According to ML-r²SCAN+rVV10, Gd2Ag5Sn3Sb10Te12Se8 (I4/mmm) has an average interband ε₂ between 800 and 2500 nm of 21.4.